Estimates, from a fitted model

Columns: ML-estimated band gap [electronvolts]; ML-estimated volume per atom [Å³ per atom]
Hg0.9Mg0.1Ga2S4 | 2.9 22
Pb2Cr4O9F2 | 1.3 12.1
Ag2MoO8.4S3.6Te4 | 2.1 18.4
Ga4In3P7 | 2.0 22
Ga2SiSnS6 | 2.4 23
K3MnO4 | 2.1 18.0
ClO3RbW | 3.7 19.6
Ba2S4Se | 2.3 27
Cs1.96Rb0.04NaYI6 | 3.9 45
Ga0.8In0.2P | 2.2 21
CsSn2Cl0.75Br4.25 | 3.3 34
Ag2GeHgS4 | 1.8 23
CaN2SrZn [P-3m1] | 1.9 17.2
ZnFe4Ni0.95Co0.05O8 | 1.9 10.5
Cs2Se6Sn2Zn | 2.0 33
Ce3Mo0.99Cr0.01O7 | 2.0 14.4
Ga2Se5Zn2 | 2.3 23
Zn0.9Ba0.1O | 3.1 12.9
Te0.85Se0.15 | 0.52 33
In0.6La2O4Sn0.4 | 4.0 16.4
Sb0.8As1.2O3 | 3.7 16.1
As6Ca3Ga4Li12O30 | 5.2 11.1
I4W | 0.76 36
Sb5O5Br0.95I0.05 | 2.4 19.9
Rb3Fe1.8Mn0.2Se4 [Pnma] | 1.2 31
RhSb2.91As0.09 | 0.24 24
BrNdO3Se | 4.4 18.5
Li0.92K0.08ZnAs | 1.4 18.2
InPt2S18Ta4Y3 | 1.2 21
O21P2Pb4Se6 | 4.3 14.8
BiO8S2V | 2.3 13.0
DyHO12P4 | 7.8 12.6